According to ML-r2SCAN meta-GGA, a LiYCuGa(111) slab (F-43m) has a γ_surf of 1.12 J/m^2.